TiIr₃Ga₂ in P6/mmm | ML-DFT (r2SCAN) | volume-normalised absorption cross-section of a small spherical particle in water over 700–1350 nm 4.02 μm²/μm³
La₂Zn₂Sn in P4/mbm | ML-DFT (r2SCAN) | volume-normalised absorption cross-section of a small spherical particle in water over 700–1350 nm 4.52 μm²/μm³
Ba3LaB24 in P4/mmm | ML-DFT (r2SCAN) | volume-normalised absorption cross-section of a small spherical particle in water over 700–1350 nm 8.58 μm²/μm³
Ca2Ru5B4 in Fmmm | ML-DFT (r2SCAN) | volume-normalised absorption cross-section of a small spherical particle in water over 700–1350 nm 7.05 μm²/μm³
SrCu₃ in P6₃/mmc | ML-DFT (r2SCAN) | volume-normalised absorption cross-section of a small spherical particle in water over 700–1350 nm 4.40 μm²/μm³
Nb₃Ta₂Mo in Cmmm | ML-DFT (r2SCAN) | volume-normalised absorption cross-section of a small spherical particle in water over 700–1350 nm 4.68 μm²/μm³
LaRh₆P₄ in P6̄m2 | ML-DFT (r2SCAN) | volume-normalised absorption cross-section of a small spherical particle in water over 700–1350 nm 4.62 μm²/μm³
HfMo2As2Pt in P4mm | ML-r2SCAN+rVV10 | volume-normalised absorption cross-section of a small spherical particle in water over 700–1350 nm 3.89 μm²/μm³
CaAg₂InS₄ in I4̄2m | ML-DFT (r2SCAN) | volume-normalised absorption cross-section of a small spherical particle in water over 700–1350 nm 7.32 μm²/μm³
Rh₃Y₂In₄ in C2/m | ML-DFT (r2SCAN) | volume-normalised absorption cross-section of a small spherical particle in water over 700–1350 nm 5.81 μm²/μm³
LiAl₁₀Ni₄W in Cmmm | ML-DFT (r2SCAN) | volume-normalised absorption cross-section of a small spherical particle in water over 700–1350 nm 6.02 μm²/μm³
In₇Te₃Se₂ in P2/m | ML-DFT (r2SCAN) | volume-normalised absorption cross-section of a small spherical particle in water over 700–1350 nm 5.00 μm²/μm³
SrGaAu in Pnma | ML-r2SCAN+rVV10 | volume-normalised absorption cross-section of a small spherical particle in water over 700–1350 nm 6.52 μm²/μm³
Sc₃Zn₂Ge₂ in C2/m | ML-DFT (r2SCAN) | volume-normalised absorption cross-section of a small spherical particle in water over 700–1350 nm 6.41 μm²/μm³
Ti₈AlVCoRu₂ in Fm3̄m | ML-DFT (r2SCAN) | volume-normalised absorption cross-section of a small spherical particle in water over 700–1350 nm 3.79 μm²/μm³
SrIn₂GaSi₂Sn in R3̄m | ML-DFT (r2SCAN) | volume-normalised absorption cross-section of a small spherical particle in water over 700–1350 nm 3.38 μm²/μm³
YAu₄Pd in Cmmm | ML-DFT (r2SCAN) | volume-normalised absorption cross-section of a small spherical particle in water over 700–1350 nm 5.78 μm²/μm³
YHfCo₁₀ in Pmmm | ML-DFT (r2SCAN) | volume-normalised absorption cross-section of a small spherical particle in water over 700–1350 nm 4.18 μm²/μm³
ZrTaAlN in P2₁/m | ML-DFT (r2SCAN) | volume-normalised absorption cross-section of a small spherical particle in water over 700–1350 nm 5.28 μm²/μm³
CaLa₂V₃ in Immm | ML-r2SCAN+rVV10 | volume-normalised absorption cross-section of a small spherical particle in water over 700–1350 nm 4.68 μm²/μm³
Mg₃₀Cu₃Ni₂₅Ag₂ in P2₁ | ML-DFT (r2SCAN) | volume-normalised absorption cross-section of a small spherical particle in water over 700–1350 nm 5.12 μm²/μm³
LaMnSi₂Au₂ in P4/nmm | ML-DFT (r2SCAN) | volume-normalised absorption cross-section of a small spherical particle in water over 700–1350 nm 6.05 μm²/μm³
Ta3Al3SnN5 in R-3m | ML-DFT (r2SCAN) | volume-normalised absorption cross-section of a small spherical particle in water over 700–1350 nm 5.31 μm²/μm³
La₂Pd₃Cu in Fmmm | ML-DFT (r2SCAN) | volume-normalised absorption cross-section of a small spherical particle in water over 700–1350 nm 7.02 μm²/μm³
Zr₅V₂Rh in P3 | ML-DFT (r2SCAN) | volume-normalised absorption cross-section of a small spherical particle in water over 700–1350 nm 3.88 μm²/μm³
Ta14NbV2Si6B4 in C222 | ML-DFT (r2SCAN) | volume-normalised absorption cross-section of a small spherical particle in water over 700–1350 nm 4.53 μm²/μm³
SrMg₁₁Ag in C2/m | ML-DFT (r2SCAN) | volume-normalised absorption cross-section of a small spherical particle in water over 700–1350 nm 2.42 μm²/μm³
SnSr₂CaAl in P4/mmm | ML-DFT (r2SCAN) | volume-normalised absorption cross-section of a small spherical particle in water over 700–1350 nm 6.31 μm²/μm³
Tb4AsTe2Se in P2/m | ML-r2SCAN+rVV10 | volume-normalised absorption cross-section of a small spherical particle in water over 700–1350 nm 15.3 μm²/μm³
Sc₄SnC₂P in P6̄m2 | ML-DFT (r2SCAN) | volume-normalised absorption cross-section of a small spherical particle in water over 700–1350 nm 5.20 μm²/μm³
V₅Ni₄P₄ in I4/m | ML-DFT (r2SCAN) | volume-normalised absorption cross-section of a small spherical particle in water over 700–1350 nm 4.54 μm²/μm³
Y7Ir2Te2 in Imm2 | ML-DFT (r2SCAN) | volume-normalised absorption cross-section of a small spherical particle in water over 700–1350 nm 6.86 μm²/μm³